Values estimated by a neural network for real and hypothetical materials (not calculations).

[ML-r2SCAN+rVV10 with HSE06 band edges] Ag8SiSe6 [Pmn21], Ni substitutional on Ag (Ni_Ag), in the growth regime where the defect forms most readily (remark: further charges may be stable): formation energy (E_F = E_g/2) = 0.69 eV
[an ML model of the study of a defect (r2SCAN, against HSE06's band edges, with one trapped carrier's self-interaction removed)] BeAlPSe [R3m], Si substitutional on P (Si_P) (remark: further charges may be stable): formation energy of the defect with the Fermi level at mid-gap, under growth conditions that favour it = 1.14 eV
[ML-r2SCAN with HSE06 band edges] Ra2SiO4 [Pnma], Al substitutional on Si (Al_Si), in the growth regime where the defect forms most readily (remark: further charges may be stable): formation energy (E_F = E_g/2) = -0.73 eV
[ML-r2SCAN with HSE06 band edges] SnO2 (tin dioxide) [P42/mnm], Sc substitutional on Sn (Sc_Sn), in the growth regime where the defect forms most readily (remark: further charges may be stable): formation energy (E_F = E_g/2) = 1.49 eV
[ML-r2SCAN+rVV10 with HSE06 band edges] TlGeS2 [Pnma], I on S's site, in the growth that favours it most (remark: further charges may be stable): formation energy (E_F = E_g/2) = 1.06 eV
[an ML model of the study of a defect (r2SCAN, against HSE06's band edges)] Cd3SiS4F2 [Pnma], P substitutional on S (P_S) (remark: further charges may be stable): formation energy of the defect with the Fermi level at mid-gap, under growth conditions that favour it = 1.29 eV
[ML-r2SCAN with HSE06 band edges] ZnSiAs2 (zinc silicon arsenide) [I-42d], vacancy on the Zn sublattice (V_Zn), in the growth regime where the defect forms most readily (remark: further charges may be stable): formation energy (E_F = E_g/2) = 0.82 eV
[an ML model of the study of a defect (r2SCAN, against HSE06's band edges)] YVSiSnO7 [P1], interstitial Sc (Sc_i) (remark: further charges may be stable): formation energy of the defect with the Fermi level at mid-gap, under growth conditions that favour it = 4.10 eV